monolayer WSSe (Se side down) on TiTe2
functional: ML-r²SCAN+rVV10
unrelaxed work of separation: 0.3 J/m²

monolayer PtTe$_{2}$/RhTe$_{2}$ interface
functional: ML-r²SCAN+rVV10
unrelaxed work of separation: 0.5 J/m²

monolayer GaSe/Fe(110) interface
functional: ML-r²SCAN+rVV10
unrelaxed work of separation: 1.1 J/m²

monolayer GeSe/TiS$_{2}$ interface
functional: ML-r²SCAN+rVV10
unrelaxed work of separation: 0.4 J/m²

monolayer ZrSe$_{3}$/Ta(111) interface
functional: ML-r²SCAN+rVV10
unrelaxed work of separation: 5.4 J/m²

monolayer GaSe on PdTe2
functional: ML-r²SCAN+rVV10
unrelaxed work of separation: 0.2 J/m²

monolayer HfSe2 on TiN(100)
functional: ML-r²SCAN+rVV10
unrelaxed work of separation: 0.9 J/m²

monolayer ZrNCl on Ru(11-20)
functional: ML-r²SCAN+rVV10
unrelaxed work of separation: 0.8 J/m²